* K₄Ca₃H₁₀ (space group I4/mmm, No. 139): ML-r2SCAN electron DOS effective mass 2.16 mₑ
* Ca3Co2RhF15 (space group P31m): ML-r2SCAN+U electron DOS effective mass 22.6 mₑ
* SrZr(AsO₄)₂ (space group Pm, No. 6): ML-r2SCAN electron DOS effective mass 1.06 mₑ
* C₇H₅CdP₃S₂ (space group P2₁/c, No. 14): ML-r2SCAN+rVV10 electron DOS effective mass 3.9 mₑ
* La3NbO4Br6 (space group P63/m): ML-r2SCAN electron DOS effective mass 6.6 mₑ
* La2HoTaAs2O12 (space group P2221): ML-r2SCAN electron DOS effective mass 1.39 mₑ
* CaTa(PO₄)₂ (space group Cm, No. 8): ML-r2SCAN electron DOS effective mass 5.4 mₑ
* RbK₂LiH₄ (space group Cmcm, No. 63): ML-r2SCAN electron DOS effective mass 1.18 mₑ